Machine-learning estimates, not calculations

estimated r²SCAN+rVV10 run on CuAlTe2 (110) (I-42d) covered by Bi3Se4 (0001) (R-3m) (remark: this method failed a lab check: work of separation) finished: work of separation = 0.46 J/m²
estimated r²SCAN+rVV10 run on GaN (110) (F-43m) covered by TaC (100) (Fm-3m) (remark: this method failed a lab check: work of separation) finished: work of separation = 2.41 J/m²
estimated r²SCAN+rVV10 run on Ca(001) on Al-ended AlB2(0001) (aluminium diboride structure) (remark: this method has passed no lab check, and failed one on pairs that react) finished: work of separation = 1.4 J/m²
estimated r²SCAN+rVV10 run on Ag2ZnSnS4 (001) (I-42m) covered by TbAs (100) (Fm-3m) (remark: this method failed a lab check: work of separation) finished: work of separation = 0.8 J/m²